Surrogate-model predictions

According to ML-estimated r2SCAN+rVV10, orthorhombic YF3(010) on a cubic SrTe(100) substrate has a work of separation of 0.5 J m⁻².
According to ML-estimated r2SCAN+rVV10, rhombohedral KDyS2(10-14) on a tetragonal MgGeAs2(001) substrate has a work of separation of 0.8 J m⁻².